crystal & method & remark & electron barrier [eV] \\
\hline
silicon(001) covered by molybdenum mononitride & ML-r2SCAN with HSE06 band edges & this method failed a lab check & 0.50 \\
AlGaSb$_{2}$(110) covered by LaPd$_{5}$ & ML-r2SCAN with HSE06 band edges & this method failed a lab check & 0.48 \\
ScIn3 on InGaAs2(001) & ML-r2SCAN with HSE06 band edges & this method failed a lab check & -0.40 \\
aluminum nitride (0001) covered by Hf$_{5}$Sn$_{3}$ & ML-r2SCAN with HSE06 band edges & this method failed a lab check & 2.17 \\
aluminum nitride (000-1) covered by scandium phosphide & ML-r2SCAN with HSE06 band edges & this method failed a lab check & 2.09 \\
IrGa on InAlP2(110) & ML-r2SCAN with HSE06 band edges & this method failed a lab check & 1.08 \\
InGaAs$_{2}$(001) covered by RhIn & ML-r2SCAN with HSE06 band edges & this method failed a lab check & 0.00 \\
Pt5Ga3 on GaN(0001) & ML-r2SCAN with HSE06 band edges & this method failed a lab check & 1.30 \\
HfGa2 on AlN(000-1) & ML-r2SCAN with HSE06 band edges & this method failed a lab check & 2.53 \\
AlGaAs$_{2}$(001) covered by rhodium monotelluride & ML-r2SCAN with HSE06 band edges & this method failed a lab check & 1.07 \\
c-BN(001) covered by Hf$_{5}$Si$_{3}$ & ML-r2SCAN with HSE06 band edges & this method failed a lab check & 3.11 \\
InAlAs$_{2}$(001) covered by CuAl & ML-r2SCAN with HSE06 band edges & this method failed a lab check & 0.49 \\
aluminum nitride (0001) covered by YIr & ML-r2SCAN with HSE06 band edges & this method failed a lab check & 2.51 \\
3C-SiC(001) covered by VSn$_{2}$ & ML-r2SCAN with HSE06 band edges & this method failed a lab check & 0.41 \\
3C-SiC(110) covered by platinum monogermanide & ML-r2SCAN with HSE06 band edges & this method failed a lab check & 0.67 \\
gallium arsenide (110) covered by Ti$_{2}$Cu$_{3}$ & ML-r2SCAN with HSE06 band edges & this method failed a lab check & 0.46 \\
InGaP$_{2}$(110) covered by PdCu$_{3}$ & ML-r2SCAN with HSE06 band edges & this method failed a lab check & 0.88 \\
AlGaN$_{2}$(10-10) covered by V$_{3}$B$_{2}$ & ML-r2SCAN with HSE06 band edges & this method failed a lab check & 1.68 \\
diamond(111) covered by ZrRh$_{3}$ & ML-r2SCAN with HSE06 band edges & this method failed a lab check & 4.19 \\
FeB4 on AlN(10-10) & ML-r2SCAN with HSE06 band edges & this method failed a lab check & 2.41 \\
silicon(111) covered by Hf$_{5}$Si$_{3}$, with interfacial O & ML-r2SCAN with HSE06 band edges & this method failed a lab check & 0.44 \\
N-terminated diamond(001) covered by PdIn & ML-r2SCAN with HSE06 band edges & this method failed a lab check & 3.36 \\
Ti3Sb on InAs(110) & ML-r2SCAN with HSE06 band edges & this method failed a lab check & -0.48 \\
6H-SiC(000-1) covered by TaIr$_{3}$ & ML-r2SCAN with HSE06 band edges & this method failed a lab check & 0.89 \\